A fitted model's guesses for known or invented materials:

Crystal  Theory  Remark  Static dielectric constant
non-crystalline Si0.73Y0.23Ti0.04O0.547N0.892  ML-r²SCAN  a learned potential made the glass  11.3